crystal; symmetry; system; functional; result
CrSi₃₅C₃₆; P3m1, trigonal; -; ML-hybrid DFT (HSE06); estimated band gap 2.08 eV
Y₄RuRh₂(105) surface; I4/mmm, tetragonal; -; an ML model of the study of adsorption in HSE06 (starting from r²SCAN+rVV10's structures); adsorption energy of S by HSE06 -3.31 eV
GaOsO4; C2/m; Ga migration by the vacancy mechanism, charge: 2, path: the easiest; ML-HSE06 on a learned potential's paths; migration barrier 1.53 eV
Fe₂SeSi₂; Cm, monoclinic; -; ML-DFT (r2SCAN); bulk modulus 132 GPa